Estimates from a network trained on simulations for known or invented materials (not calculations).

| Compound | Symmetry | Method | Remark | Result |
|---|---|---|---|---|
| β-Al1.25Ga0.75O3/β-Al0.25In0.25Ga1.5O3 heterostructure, (001) orientation, at the in-plane lattice constant of β-Al0.5In0.25Ga1.25O3 | - | an ML model of a dielectric-dependent hybrid + spin-orbit coupling | this method failed a lab check | valence band offset of β-Al1.25Ga0.75O3 with respect to β-Al0.25In0.25Ga1.5O3 -0.19 eV |
| diamond (111) contacted by RhIn | - | ML-DFT-r2SCAN | - | γ_int 3.91 J m-2 |
| orthorhombic BeGa2O4 (beryllium gallium oxide) | Pnma | ML-r²SCAN, quasi-harmonic to first order | - | average linear CTE at 300 K (r2SCAN) 6.8 ppm/°C |
| B0.5Mg0.25Lu0.16Al0.09O1.38 glass | - | ML-DFT-r2SCAN | a learned potential made the glass | static dielectric constant ε0 7.7 |